Estimates for ideal, clean interfaces

## tetragonal TiAlN2(001) [rock salt (100)] on a hexagonal Mg(10-11) substrate
estimated r²SCAN+rVV10 results
W_sep: 1.65 J/m²